Machine-learning estimates for real and hypothetical materials (not simulated directly):

Calculations on Ra₂AlAmO₅ (space group No. 4) with ML-r²SCAN yield a ΔEf of -3.06 eV atom⁻¹.

Calculations on MgScO(BO3) (space group Pmc21) with ML-r²SCANh yield a ΔEf of -3.22 eV atom⁻¹.